Estimates, from a fitted model

For each compound: ML-estimated polycrystalline bulk modulus [GPa]; ML-estimated enthalpy of formation [eV/atom]; ML-estimated Young's modulus [GPa]
Mg5CoS6 | 73, -1.50, 107
NbZrNC | 272, -1.34, 441
Ge4Te3S | 36.6, -0.23, 47.8
Mg4OF6 | 108, -3.73, 154
Ta3.8Si0.2 | 212, -0.09, 212
Al4Sc3 [Immm] | 87, -0.54, 131
Bi0.94Sb0.06 | 34.7, 0.01, 37.4
InFe | 84, 0.02, 113
ScAsO4 | 175, -2.58, 196
Rb4OsI2Br6 | 11.4, -1.33, 13.0
Li0.94Cs0.06F | 59, -3.20, 93
C2Cl2O | 7.4, -0.33, 10.5
InP0.35Sb0.65 | 55, -0.21, 64
Mg0.98Fe0.02CO3 | 115, -2.28, 163
HgS0.41Se0.59 [F-43m] | 58, -0.22, 40.2
GaAlS3 | 43.7, -1.20, 63
EuPt3S4 | 112, -0.91, 90
TaMn2Ni [Fm-3m] | 173, -0.21, 206
InAg2F5 | 53, -1.91, 35.0
Si6I7 | 15.8, -0.27, 22.6
DyHf10B18 | 236, -1.03, 477
C37.9Sb0.1H22 [P21/c] | 11.3, 0.09, 16.1
Nb2ZrO7 | 132, -3.10, 174
FeBrO | 32.6, -1.25, 47.4
AlPH12C3 | 8.4, -0.18, 12.8
NiPRu | 218, -0.55, 218
K4GaPS6 | 21.9, -1.21, 25.2
Ba3ZnB5O14P0.96I0.04 | 71, -2.88, 85
AsF3.75H1.25 [P63/mmc] | 9.5, -1.85, 14.7
La3CH5 | 61, -0.69, 84
Ga0.064Al0.736Co6.32W0.88 | 209, -0.09, 264
Hf2AsC | 188, -1.15, 271